Learned estimates of DFT results for known or invented materials:

[ML-HSE06 + SOC] interface of GaSb with Hg0.3125Zn0.125Cd0.375Mg0.1875Se, strained to InP (110) (remark: this method failed a lab check): hole barrier from the first layer into the second = 1.49 eV
[ML-HSE06 + SOC] interface of GaSb with GaAs, strained to In0.875Al0.125P (001) (remark: this method failed a lab check): hole barrier from the first layer into the second = 0.78 eV
[ML-HSE06 + SOC] interface of CdZnO (Cd content 12.5%) with InAlN (In content 12.5%), strained to GaN (0001) (remark: this method failed a lab check): hole barrier from the first layer into the second = 0.59 eV
[ML-HSE06 + SOC] GaSb/In0.3125Al0.6875Sb on GaSb(110) (remark: this method failed a lab check): hole barrier from the first layer into the second = 0.15 eV
[ML-HSE06 + SOC] MgS0.3125Se0.6875/Al0.8125Ga0.1875As0.625Sb0.375 on In0.375Al0.625As(001) (remark: this method failed a lab check): hole barrier from the first layer into the second = -2.16 eV
[ML-HSE06 + SOC] interface of InAlSb (In content 50%) with CdSSe (Se content 25%), strained to InP (001) (remark: this method failed a lab check): hole barrier from the first layer into the second = 1.96 eV
[ML-HSE06 + SOC] interface of GaAs with Si0.125Pt0.875, strained to GaSb (110) (remark: this method failed a lab check): hole barrier from the first layer into the second = 0.42 eV
[ML-HSE06 + SOC] interface of In0.75Al0.1875Ga0.0625Sb with InGaAs (In content 25%), strained to In0.6875Al0.3125Sb (110) (remark: this method failed a lab check): hole barrier from the first layer into the second = 0.05 eV
[ML-HSE06 + SOC] interface of ZnO with InGaN (In content 25%), strained to ZnO (10−10) (remark: this method failed a lab check): hole barrier from the first layer into the second = -0.16 eV
[ML-HSE06 + SOC] interface of InGaP (In content 75%) with Al0.625Ga0.375As0.8125P0.1875, strained to GaSb (001) (remark: this method failed a lab check): hole barrier from the first layer into the second = -0.14 eV
[ML-HSE06 + SOC] interface of Zn0.9375Mg0.0625S0.5625Se0.4375 with GaAsSb (Sb content 18.75%), strained to InP (001) (remark: this method failed a lab check): hole barrier from the first layer into the second = -1.24 eV
[ML-HSE06 + SOC] interface of Al0.875Ga0.125As0.0625Sb0.9375 with AlAsSb (Sb content 81.25%), strained to GaSb (001) (remark: this method failed a lab check): hole barrier from the first layer into the second = 0.11 eV
[ML-HSE06 + SOC] interface of In0.75Al0.25As0.5P0.5 with InAlP (In content 81.25%), strained to InAs (001) (remark: this method failed a lab check): hole barrier from the first layer into the second = 0.11 eV
[ML-HSE06 + SOC] interface of In0.375Ga0.625As0.625P0.375 with AlAs, strained to GaAs (110) (remark: this method failed a lab check): hole barrier from the first layer into the second = 0.52 eV
[ML-HSE06 + SOC] interface of ZnCdSe (Zn content 31.25%) with HgZnSe (Hg content 62.5%), strained to InP (001) (remark: this method failed a lab check): hole barrier from the first layer into the second = -0.34 eV
[ML-HSE06 + SOC] interface of AlP with Al0.1875Ga0.8125As0.0625P0.9375, strained to AlAs0.8125Sb0.1875 (001) (remark: this method failed a lab check): hole barrier from the first layer into the second = -0.51 eV